Estimates for ideal, clean interfaces

crystal  theory  remark  result
CuAu₃(111) [Pm3̄m]/CuAl₂(110) [I4/mcm] stack  ML-r2SCAN+rVV10  -  work of separation (WoS) 2.71 J/m²
W(110) deposited on CaMoO₄(112)  ML-r2SCAN+rVV10  this method failed a lab check: a work of adhesion's change between two substrates  interfacial cleavage energy 1.31 J/m²
Ni₂Si(101) [Pnma]/KSmS₂(0001) [R3̄m] stack  ML-r2SCAN+rVV10  this method failed a lab check: work of separation  work of separation (WoS) 0.42 J/m²
WSi₂(001) [I4/mmm]/FeNi(001) [P4/mmm] stack  ML-r2SCAN+rVV10  -  work of separation (WoS) 4.03 J/m²
ThRh₃(111) [Pm3̄m]/Zr₂InN(0001) [P6₃/mmc] stack  ML-r2SCAN+rVV10  -  work of separation (WoS) 4.39 J/m²
CuZn(110) deposited on Zr-terminated SrZrO₃(101)  ML-r2SCAN+rVV10  this method failed a lab check: a work of adhesion's change between two substrates  interfacial cleavage energy 1.11 J/m²
P213 CoSi(110) on P-3m1 Ta2C(01-11)  ML-r2SCAN+rVV10  -  work of separation (WoS) 3.45 J/m²
P63/mmc Cr2AlC(10-10) on I-42d ZnSnSb2(110)  ML-r2SCAN+rVV10  this method failed a lab check: work of separation  work of separation (WoS) 1.4 J/m²
ThN(100) [Fm3̄m]/CdS(100) [F4̄3m] stack  ML-r2SCAN+rVV10  this method failed a lab check: work of separation  work of separation (WoS) 1.56 J/m²
P4/nmm AgLaOS(001) on Fm-3m LaN(100)  ML-r2SCAN+rVV10  -  work of separation (WoS) 1.58 J/m²
P6222 NbGe2(10-10) on P63/m Nb3S4(10-10)  ML-r2SCAN+rVV10  -  work of separation (WoS) 2.34 J/m²
Pm-3m SrTiO3(110) on P21/c Sr2B2O5(100)  ML-r2SCAN+rVV10  -  work of separation (WoS) 0.92 J/m²
Ca(111) [Fm3̄m]/Zr₃AlN(001) [Cmcm] stack  ML-r2SCAN+rVV10  -  work of separation (WoS) 1.68 J/m²
Fm-3m Pb(100) on Fm-3m Rh(100)  ML-r2SCAN+rVV10  -  work of separation (WoS) 2.87 J/m²
Rh(111) deposited on LaPO₄(001)  ML-r2SCAN+rVV10  this method failed a lab check: a work of adhesion's change between two substrates  interfacial cleavage energy 0.94 J/m²
Pm-3m RuAl(110) on Fm-3m Al(111)  ML-r2SCAN+rVV10  -  work of separation (WoS) 4.33 J/m²
PtSb(101̄0) [P6₃/mmc]/CsCl(100) [Pm3̄m] stack  ML-r2SCAN+rVV10  this method failed a lab check: work of separation  work of separation (WoS) 0.22 J/m²
YZn(100) [Pm3̄m]/Mo₃Si(100) [Pm3̄n] stack  ML-r2SCAN+rVV10  -  work of separation (WoS) 3.92 J/m²
P63/mmc Hf3Al3C5(0001) on P42/mnm MgH2(110)  ML-r2SCAN+rVV10  this method failed a lab check: work of separation  work of separation (WoS) 1.59 J/m²
Pm-3m MgAu(110) on P63mc CuI(11-20)  ML-r2SCAN+rVV10  this method failed a lab check: work of separation  work of separation (WoS) 0.69 J/m²
MnPt(101) [P4/mmm]/In₂Ge₂O₇(110) [C2/m] stack  ML-r2SCAN+rVV10  this method failed a lab check: work of separation  work of separation (WoS) 1.59 J/m²
NbC(100) [Fm3̄m]/Ta₄N₅(100) [I4/m] stack  ML-r2SCAN+rVV10  -  work of separation (WoS) 2.2 J/m²
YbHg(110) [Pm3̄m]/YB₆(110) [Pm3̄m] stack  ML-r2SCAN+rVV10  -  work of separation (WoS) 2.55 J/m²
ZrMo₂(110) [Fd3̄m]/AgAlTe₂(110) [I4̄2d] stack  ML-r2SCAN+rVV10  this method failed a lab check: work of separation  work of separation (WoS) 2.44 J/m²